Calculated results with some random noise added

Q: What does approximate hybrid DFT (HSE06) give for Zr substituting for Hf paired with Al substituting for Hf (Zr_{Hf}–Al_{Hf}) in monoclinic hafnium dioxide in P2₁/c?
A: The association energy (> 0 is attractive) for Al_{Hf}⁻¹ + Zr_{Hf}⁰ ⇌ (Al_{Hf}–Zr_{Hf})⁻¹ is 0.17 eV.

Task: estimate the approximate hybrid DFT (HSE06) result for a H interstitial paired with Be substituting for Ga (Hᵢ–Be_{Ga}) in zinc blende gallium(III) antimonide in F-43m.
Answer: association energy (> 0 is attractive) for Fermi energy at the valence band edge 0.73 eV

Q: What does approximate hybrid DFT (HSE06) give for N substituting for O paired with Ca substituting for Al (N_{O}–Ca_{Al}) in α-aluminium oxide (remark: the host may rearrange around Ca_Al–N_O(+2))?
A: The association energy (> 0 is attractive) for Ca_{Al}⁰ + N_{O}⁺² ⇌ (Ca_{Al}–N_{O})⁺² is 3.05 eV.

Q: What does approximate hybrid DFT (HSE06) give for Ti substituting for Si paired with P substituting for Si (Ti_{Si}–P_{Si}) in beta-trisilicon tetranitride (remark: some electrons of P_Si–Ti_Si(-5) may be the host's own; P_Si–Ti_Si(-5) may not be converged; some electrons of P_Si(-3) may be the host's own)?
A: The association energy (> 0 is attractive) for Fermi energy at the conduction band edge is -1.33 eV.

Q: What does approximate hybrid DFT (HSE06) give for Sb substituting for Ge paired with F substituting for O (Sb_{Ge}–F_{O}) in argutite (germanium oxide)?
A: The association energy (> 0 is attractive) for Fermi energy at mid-gap is -0.65 eV.

Q: What does approximate hybrid DFT (HSE06) give for a vacancy of O next to a vacancy of O in hexagonal La2O3 in P-3m1?
A: The association energy (> 0 is attractive) for neutral pair from neutral constituents is -0.01 eV.

Q: What does approximate hybrid DFT (HSE06) give for a substitutional Pt atom paired with a substitutional Ge atom (Pt_{Si}–Ge_{Si}) in elemental silicon-I?
A: The association energy (> 0 is attractive) for neutral pair from neutral constituents is -0.26 eV.

Q: What does approximate hybrid DFT (HSE06) give for a F interstitial paired with Ge substituting for Ga (Fᵢ–Ge_{Ga}) in wurtzite gallium(III) nitride in P6₃mc (remark: F_i can rearrange into a lower defect)?
A: The association energy (> 0 is attractive) for Fermi energy at the conduction band edge is 0.32 eV.

Task: estimate the approximate hybrid DFT (HSE06) result for Y substituting for Zr paired with C substituting for O (Y_{Zr}–C_{O}) in monoclinic ordered Hf₀.₅Zr₀.₅O₂ in Pc (chemically ordered alloy).
Answer: association energy (> 0 is attractive) for C_{O}⁺³ + Y_{Zr}⁻¹ ⇌ (C_{O}–Y_{Zr})⁺² 0.69 eV

Task: estimate the approximate hybrid DFT (HSE06) result for interstitial N paired with interstitial N (Nᵢ–Nᵢ) in wurtzite aluminium nitride.
Answer: association energy (> 0 is attractive) for neutral pair from neutral constituents 1.27 eV

Q: What does approximate hybrid DFT (HSE06) give for a H interstitial paired with Ca substituting for Zr (Hᵢ–Ca_{Zr}) in baddeleyite (zirconium oxide) (remark: the host may rearrange around Ca_Zr–H_i(+1); the host may rearrange around Ca_Zr(0))?
A: The association energy (> 0 is attractive) for Ca_{Zr}⁰ + Hᵢ⁺¹ ⇌ (Ca_{Zr}–Hᵢ)⁺¹ is -0.01 eV.

Q: What does approximate hybrid DFT (HSE06) give for N substituting for S paired with N substituting for S (N_{S}–N_{S}) in 2H-molybdenum(IV) sulfide in P6₃/mmc (remark: N_S–N_S(-2) has its parts in two layers)?
A: The association energy (> 0 is attractive) for N_{S}⁻¹ + N_{S}⁻¹ ⇌ (N_{S}–N_{S})⁻² is -0.28 eV.

Task: estimate the approximate hybrid DFT (HSE06) result for Zn substituting for In paired with Si substituting for In (Zn_{In}–Si_{In}) in zinc blende indium(III) phosphide in F-43m.
Answer: association energy (> 0 is attractive) for Si_{In}⁺¹ + Zn_{In}⁻¹ ⇌ (Si_{In}–Zn_{In})⁰ 0.55 eV

Task: estimate the approximate hybrid DFT (HSE06) result for P substituting for Si paired with F substituting for O (P_{Si}–F_{O}) in orthorhombic disilicon dinitride oxide (Si₂N₂O) in Cmc2₁.
Answer: association energy (> 0 is attractive) for Fermi energy at the valence band edge -1.3 eV

Task: estimate the approximate hybrid DFT (HSE06) result for Li substituting for Ga paired with Ca substituting for Ga (Li_{Ga}–Ca_{Ga}) in monoclinic gallia.
Answer: association energy (> 0 is attractive) for Ca_{Ga}⁻¹ + Li_{Ga}⁰ ⇌ (Ca_{Ga}–Li_{Ga})⁻¹ 1.17 eV

Q: What does approximate hybrid DFT (HSE06) give for Zn substituting for In paired with Hf substituting for In (Zn_{In}–Hf_{In}) in bixbyite indium sesquioxide (remark: the host may rearrange around Zn_In(+1))?
A: The association energy (> 0 is attractive) for Fermi level at the host's own trapped hole's level is -0.24 eV.

Task: estimate the approximate hybrid DFT (HSE06) result for a H interstitial paired with Nb substituting for Ti (Hᵢ–Nb_{Ti}) in rutile titania (remark: sensitive to the host's soft mode).
Answer: association energy (> 0 is attractive) for Fermi energy at mid-gap -0.14 eV

Q: What does approximate hybrid DFT (HSE06) give for Ti substituting for Si paired with Mg substituting for Si (Ti_{Si}–Mg_{Si}) in 4H-carborundum?
A: The association energy (> 0 is attractive) for Mg_{Si}⁻¹ + Ti_{Si}⁰ ⇌ (Mg_{Si}–Ti_{Si})⁻¹ is 0.31 eV.

Q: What does approximate hybrid DFT (HSE06) give for Na substituting for Ca paired with La substituting for Ca (Na_{Ca}–La_{Ca}) in cubic calcium difluoride (CaF₂) in Fm-3m?
A: The association energy (> 0 is attractive) for neutral pair from neutral constituents is 7.78 eV.

Task: estimate the approximate hybrid DFT (HSE06) result for Zr substituting for Sc paired with N substituting for O (Zr_{Sc}–N_{O}) in bixbyite scandium(III) oxide.
Answer: association energy (> 0 is attractive) for N_{O}⁰ + Zr_{Sc}⁺¹ ⇌ (N_{O}–Zr_{Sc})⁺¹ 0.07 eV

Q: What does approximate hybrid DFT (HSE06) give for Mg substituting for Ti paired with La substituting for Sr (Mg_{Ti}–La_{Sr}) in tetragonal strontium titanium oxide (remark: sensitive to the host's soft mode; the perfect host can distort, which the reference lacks; the host may rearrange around La_Sr–Mg_Ti(+1); the host may rearrange around Mg_Ti(0))?
A: The association energy (> 0 is attractive) for La_{Sr}⁺¹ + Mg_{Ti}⁰ ⇌ (La_{Sr}–Mg_{Ti})⁺¹ is -0.12 eV.

Q: What does approximate hybrid DFT (HSE06) give for the O–vacancy pair (V_{C}–O_{C}) in cubic carbon (C) in Fd-3m?
A: The association energy (> 0 is attractive) for Fermi energy at the conduction band edge is 3.73 eV.

Task: estimate the approximate hybrid DFT (HSE06) result for a H interstitial paired with F substituting for O (Hᵢ–F_{O}) in zircon-type ZrSiO₄ (remark: the host may rearrange around F_O(-1)).
Answer: association energy (> 0 is attractive) for F_{O}⁻¹ + Hᵢ⁻¹ ⇌ (F_{O}–Hᵢ)⁻² -0.34 eV

Task: estimate the approximate hybrid DFT (HSE06) result for Si substituting for Ga paired with N substituting for O (Si_{Ga}–N_{O}) in monoclinic indium gallium zinc oxide (InGaZnO₄) in P2/m (chemically ordered alloy).
Answer: association energy (> 0 is attractive) for N_{O}⁺¹ + Si_{Ga}⁺¹ ⇌ (N_{O}–Si_{Ga})⁺² -0.09 eV